Surrogate-model predictions

{"formula": "Fm-3m Ir(111)/Pnma SrCaGe(001)", "xc": "ML-predicted r²SCAN+rVV10", "remark": "this method failed a lab check: work of separation", "interfacial work of separation [J m-2]": 2.9}
{"formula": "Fm-3m Pt(100) on Pm-3m NbRh3(110)", "xc": "ML-predicted r²SCAN+rVV10", "interfacial work of separation [J m-2]": 5.62}
{"formula": "Fm-3m CsF(100)/F-43m BeS(100)", "xc": "ML-predicted r²SCAN+rVV10", "interfacial work of separation [J m-2]": 1}
{"formula": "P42/mnm RuO2(110) on P212121 KAs(001)", "xc": "ML-predicted r²SCAN+rVV10", "remark": "this method failed a lab check: work of separation", "interfacial work of separation [J m-2]": 1.11}